Estimates for ideal, clean interfaces

- I4/mcm Zr$_2$Si(001)/Pnma NiGe(001) interface: ML-predicted r2SCAN+rVV10 W$_{sep}$ 3.56 J/m²
- R-3m PtCoO$_2$(0001)/P4$_2$/mnm MoO$_2$(100) interface: ML-predicted r2SCAN+rVV10 W$_{sep}$ 3.42 J/m²
- P-6m2 NbN(10-10)/P2$_1$3 RuSi(100) interface: ML-predicted r2SCAN+rVV10 (remark: this method failed a lab check: work of separation) W$_{sep}$ 2.8 J/m²
- Fm-3m Pb(100) on R-3 BaSnF6(11-20): ML-predicted r2SCAN+rVV10 (remark: this method failed a lab check: work of separation) W$_{sep}$ 0.32 J/m²
- P6$_3$/mmc Hf$_3$Al$_3$C$_5$(0001)/Cmcm CaTi$_2$O$_4$(001) interface: ML-predicted r2SCAN+rVV10 W$_{sep}$ 2.33 J/m²
- Im-3m W(100)/Fm-3m ZrO$_2$(111) interface: ML-predicted r2SCAN+rVV10 (remark: this method failed a lab check: work of separation) W$_{sep}$ 2.68 J/m²
- R-3m KYS$_2$(10-14)/Pm-3m TlBr(110) interface: ML-predicted r2SCAN+rVV10 W$_{sep}$ 0.5 J/m²
- rutile-structured TiO$_2$(110) covered by Sc(0001): ML-predicted r2SCAN+rVV10 (remark: this method failed a lab check: a work of adhesion's change between two substrates) W$_{sep}$ 3.57 J/m²
- Cmcm CrB(021)/Pm-3m ZrRu(110) interface: ML-predicted r2SCAN+rVV10 W$_{sep}$ 5.66 J/m²
- Nb(110) on Ta-ended TaN(10−12) (tungsten carbide structure): ML-predicted r2SCAN+rVV10 (remark: this method has passed no lab check, and failed one on pairs that react) W$_{sep}$ 4.01 J/m²
- Pm-3m SrTl(110) on I4/m CsAgO(110): ML-predicted r2SCAN+rVV10 (remark: this method failed a lab check: work of separation) W$_{sep}$ 0.85 J/m²
- Im-3m Cr(100)/P-62m Pt$_2$Ge(10-11) interface: ML-predicted r2SCAN+rVV10 W$_{sep}$ 4.01 J/m²